All values below are estimates from a machine-learned model of what the named method would give, not calculations or measurements. Some random noise has been added.

The ML-estimated r2SCAN+rVV10 number for the relaxed work of separation of TiN(001) on TiSi-ended Mn5Si3-type Ti5Si3(0001) with a sheet density of 6.3e14 O atoms per cm² where the two meet (remark: this method has passed no lab check, and failed one on pairs that react) is 1.1 J/m².
Modelling a complex of one vacancy and one P and two B on adjoining lattice sites in Ge (remark: all defects neutral) with ML-estimated HSE06, one finds that the total binding energy is about 1.8 eV.
For the work of adhesion (energy per area to part the interface into relaxed surfaces, leaving the impurity where the energy is lower) for α-MoB-type MoB(112) covered first with 0.62 ML of C and then with Au(111) (remark: this method has passed no lab check, and failed one on pairs that react), the ML-estimated r2SCAN+rVV10 value is 1.4 J/m2.
The predicted minimum segregation energy (interface minus semiconductor interior, at the most favourable site) for interstitial Co at the Al (fcc)/Si(111) interface (remark: an idealized interface), using ML-estimated r2SCAN, is about -2.1 eV.
Here the interfacial segregation energy (energy at the preferred interface site, taking the semiconductor interior as zero) for In on a host lattice site at the junction of Mo3Si and Si(111) (remark: an idealized interface) is given by ML-estimated r2SCAN as -1.2 eV.
The ML-estimated HSE06 data give the neutral-pair binding energy (positive when the pair is more stable than its separate neutral parts) for the first-neighbour pair formed by an extra Na atom between lattice sites and a single N atom replacing P in zinc-blende InP as 0.5 eV.
The ML-estimated HSE06 result for the defect-pair binding energy of the As_N substitutional defect directly beside La on the Al sublattice in AlN (remark: all defects neutral) is -0.7 eV.
Density functional theory with ML-estimated HSE06 puts the binding energy for a defect pair in diamond with substitutional F next to La on a host lattice site (remark: all defects neutral) at about 7.7 eV.
In this work, the neutral-state binding energy for a complex of a single Si vacancy and Zr substituting for Hf at nearest-neighbour separation in HfSiO4 (I41/amd) at the ML-estimated HSE06 level is -1.4 eV.
Within ML-estimated r2SCAN, the best-site segregation energy (interface minus semiconductor interior) for a single B interstitial where Hf5Ge3 (Mn5Si3 type) meets Si(111) (remark: an idealized interface) comes to -2.43 eV.
The ML-estimated r2SCAN functional places the relaxed separation work (lower of the values for leaving the impurity on the film or on the substrate) for W(110) in contact with CaZrO3(001) (orthorhombic perovskite structure) across an interface containing S at a dose of 7.6e14 cm^-2 (remark: not checked against measurements) at 0.2 J/m².
If you need the pairing energy (isolated neutral defects minus neutral pair, positive if bound) for a defect pair in SiGe with S substituting for Ge next to Ru on the Si sublattice, ML-estimated HSE06 gives 1.84 eV.
